## C5Ge7O24 in P1
ML-r²SCAN+rVV10 results
E: 59 GPa

## In$_8$SbAs$_7$P$_8$F$_{48}$ in Cc, monoclinic
ML-r²SCAN+U+rVV10 and HSE06 results
largest squared thickness coupling factor: 6.89 %